* junction between Sr₀.₅Pb₀.₅HfO₃ and YGa₀.₇₅Lu₀.₂₅O₃ on a (001) NdScO₃ substrate: an ML model of a dielectric-dependent hybrid + spin-orbit coupling (remark: this method failed a lab check) ΔEc (second layer relative to the first layer) 1.12 eV
* La₅AgGa₄ (space group P4/mmm): ML-r²SCAN plasma frequency ωp 2.97 eV